Nb(110) on ZnWO4(010) (wolframite structure); ML-r2SCAN+rVV10 with HSE06 band edges; Schottky barrier Φn 0.4 eV
Tl(0001) on SnO2(101) (rutile structure); ML-r2SCAN+rVV10 with HSE06 band edges; Schottky barrier Φn -0.2 eV
iron(110) on lithium tantalate (11−20); ML-r2SCAN+rVV10 with HSE06 band edges; Schottky barrier Φn 1.3 eV
Ce(111) on MgF2(101) (rutile structure); ML-r2SCAN+rVV10 with HSE06 band edges; Schottky barrier Φn 2.1 eV
rhenium(0001) on Sr-terminated strontium zirconate (010); ML-r2SCAN+rVV10 with HSE06 band edges; Schottky barrier Φn 1.7 eV
CuZn(110) on LaOCl(001) (matlockite structure); ML-r2SCAN+rVV10 with HSE06 band edges; Schottky barrier Φn 2.1 eV
zirconium(0001) on baddeleyite-type zirconia(111); ML-r2SCAN+rVV10 with HSE06 band edges; Schottky barrier Φn 0.9 eV
indium(101) on boron phosphide (110); ML-r2SCAN+rVV10 with HSE06 band edges; Schottky barrier Φn 1.3 eV
sodium(110) on tantalum pentoxide (111); ML-r2SCAN+rVV10 with HSE06 band edges; Schottky barrier Φn 0.4 eV
ruthenium(0001) on lithium metasilicate (100); ML-r2SCAN+rVV10 with HSE06 band edges; Schottky barrier Φn 3.3 eV
CuAu(101) on MgCO3(10−14) (calcite structure); ML-r2SCAN+rVV10 with HSE06 band edges; Schottky barrier Φn 3.1 eV
gold(111) on rutile-type germanium dioxide (101); ML-r2SCAN+rVV10 with HSE06 band edges; Schottky barrier Φn 0.6 eV
cerium(001) on baddeleyite-type zirconia(111); ML-r2SCAN+rVV10 with HSE06 band edges; Schottky barrier Φn 0.8 eV
CuAu(101) on tetragonal zirconia-type zirconia(101); ML-r2SCAN+rVV10 with HSE06 band edges; Schottky barrier Φn 1.8 eV
scandium(0001) on Sn-terminated strontium stannate (010); ML-r2SCAN+rVV10 with HSE06 band edges; Schottky barrier Φn 0.0 eV
Mg(0001) on SiO2(101) (α-cristobalite structure); ML-r2SCAN+rVV10 with HSE06 band edges; Schottky barrier Φn 2.9 eV
CuZn(110) on niobium pentoxide (110); ML-r2SCAN+rVV10 with HSE06 band edges; Schottky barrier Φn 0.9 eV
Re(0001) on Li2CO3(001) (zabuyelite structure); ML-r2SCAN+rVV10 with HSE06 band edges; Schottky barrier Φn 3.9 eV
Na(110) on ZnWO4(010) (wolframite structure); ML-r2SCAN+rVV10 with HSE06 band edges; Schottky barrier Φn 0.2 eV
barium(110) on calcium oxide (001); ML-r2SCAN+rVV10 with HSE06 band edges; Schottky barrier Φn 1.4 eV
iridium(001) on magnesium fluoride (100); ML-r2SCAN+rVV10 with HSE06 band edges; Schottky barrier Φn 3.6 eV
rhodium(001) on lanthanum aluminate (11−20); ML-r2SCAN+rVV10 with HSE06 band edges; Schottky barrier Φn 2.0 eV
scandium trialuminide (111) on scandium oxide (110); ML-r2SCAN+rVV10 with HSE06 band edges; Schottky barrier Φn 1.6 eV
hafnium(0001) on aluminum nitride (10−10); ML-r2SCAN+rVV10 with HSE06 band edges; Schottky barrier Φn 2.5 eV
niobium(110) on barium oxide (110); ML-r2SCAN+rVV10 with HSE06 band edges; Schottky barrier Φn -0.1 eV
sodium(110) on magnesium titanate (10−14); ML-r2SCAN+rVV10 with HSE06 band edges; Schottky barrier Φn 0.5 eV
Pt3Sn(111) on scandium disilicate (110); ML-r2SCAN+rVV10 with HSE06 band edges; Schottky barrier Φn 2.5 eV
aluminum(111) on disilicon dinitride oxide (010); ML-r2SCAN+rVV10 with HSE06 band edges; Schottky barrier Φn 3.8 eV
tin(100) on lithium chloride (001); ML-r2SCAN+rVV10 with HSE06 band edges; Schottky barrier Φn 4.0 eV
zinc(0001) on tin dioxide (100); ML-r2SCAN+rVV10 with HSE06 band edges; Schottky barrier Φn -0.6 eV
titanium nitride (001) on tungsten trioxide (001); ML-r2SCAN+rVV10 with HSE06 band edges; Schottky barrier Φn 0.1 eV
potassium(110) on tantalum pentoxide (110); ML-r2SCAN+rVV10 with HSE06 band edges; Schottky barrier Φn 0.6 eV